Estimates for ideal, clean interfaces

surrogate r²SCAN+rVV10 run on cubic ZrO2(110) on an InI(010) substrate finished: work per unit area to separate the interface into two free surfaces = 0.66 J/m²
surrogate r²SCAN+rVV10 run on CaSb2O6(10-12) on a rhombohedral LaAlO3(01-12) substrate finished: work per unit area to separate the interface into two free surfaces = 1.75 J/m²
surrogate r²SCAN+rVV10 run on LaGa2(0001) on an InP(111)B substrate (remark: this method failed a lab check: work of separation) finished: work per unit area to separate the interface into two free surfaces = 2.92 J/m²
surrogate r²SCAN+rVV10 run on LaRu2(100) on a ZrAl3(001) substrate finished: work per unit area to separate the interface into two free surfaces = 4.03 J/m²
surrogate r²SCAN+rVV10 run on P4/mbm Hf3Si2(110) on R-3m GeSb2Te4(0001) (remark: this method failed a lab check: work of separation) finished: work per unit area to separate the interface into two free surfaces = 2.47 J/m²
surrogate r²SCAN+rVV10 run on P-3m1 Ta2C(01-11) on Pm-3m TmIn3(100) finished: work per unit area to separate the interface into two free surfaces = 2.67 J/m²
surrogate r²SCAN+rVV10 run on Cr3C2(001) on an AlAs(110) substrate (remark: this method failed a lab check: work of separation) finished: work per unit area to separate the interface into two free surfaces = 2.92 J/m²
surrogate r²SCAN+rVV10 run on HfRu(110) on a Co2AlSi2(11-20) substrate finished: work per unit area to separate the interface into two free surfaces = 4.3 J/m²
surrogate r²SCAN+rVV10 run on P42/mnm RuO2(100) on Pm-3m YbIn(100) finished: work per unit area to separate the interface into two free surfaces = 3.34 J/m²
surrogate r²SCAN+rVV10 run on CuPd(110) on a Ta2B(101) substrate (remark: this method has passed no lab check, and failed one on pairs that react) finished: reversible work per unit area to separate the interface into two free surfaces = 4.56 J/m²
surrogate r²SCAN+rVV10 run on ZnSe(110) on a LiO(10-10) substrate finished: work per unit area to separate the interface into two free surfaces = 0.24 J/m²
surrogate r²SCAN+rVV10 run on HfH2(112) on a NbP(103) substrate finished: work per unit area to separate the interface into two free surfaces = 2.61 J/m²